We used a machine-learned model to estimate what the named method would give for every value below; these are not calculations or measurements. Some random noise has been added.

Note on the dopant-decorated vacancy NV in diamond-cubic Ge (Fd-3m) with an extra nickel atom between lattice sites attached: sequential binding energy (energy with which the preformed neutral cluster holds one further neutral interstitial) with ML-estimated HSE06 is 2.94 eV.
The binding energy (positive if they attract) (between neutral defects) that ML-estimated HSE06 assigns to C on Ge's site next to S on Si's site in zinc-blende SiGe (F-43m, an ordered alloy) is 1.2 eV.
Estimated total binding energy (energy released on assembling the neutral cluster from isolated neutral defects) for a vacancy with two As and two Sn on neighbouring lattice sites in diamond cubic Si (Fd-3m) (ML-estimated HSE06): 4.9 eV.
For the Pd$_\text{i}$–V$_\text{Ge}$ complex in zinc-blende GeSi (long-range-ordered alloy), we find the ML-estimated HSE06 binding energy E$_{b}$ (neutral defects, > 0 is attractive) to be 2.88 eV.
Here the interstitial detachment energy (cost of moving the added interstitial far from the cluster, all species neutral) for the vacancy-centred Se2V cluster in α-germanium with an extra aluminum atom between lattice sites attached is given by ML-estimated HSE06 as 3.57 eV.
The table lists the ML-estimated HSE06 pair binding energy for neutral pair from neutral constituents (positive = bound) for Li at the Ge position paired with Re at the Si position in zinc-blende Si0.5Ge0.5 (alloy with ordered site occupancy) as 3.0 eV.
With exchange and correlation described by ML-estimated HSE06, the complex binding energy for neutral defects (positive if bound) for a Ca-vacancy complex in diamond-cubic Ge is 2.85 eV.
Turning to the copper interstitial held at a vacancy whose nearest neighbours include one Bi in Si-I, the ML-estimated HSE06 trapping energy (energy released when the neutral cluster binds one more neutral interstitial) amounts to 2.9 eV.
For the Cr–Cr complex (Cr_i–Cr_Ge) in zinc-blende Si0.5Ge0.5 (ordered alloy), we find the ML-estimated HSE06 pair binding energy (positive means attraction) for neutral pair from neutral constituents to be about 2.39 eV.
Question: For the Se–Fe complex (SeSi–FeSi) in Si, what is the pairing energy (neutral defects, positive = bound) in ML-estimated HSE06? Answer: about 2.0 eV.
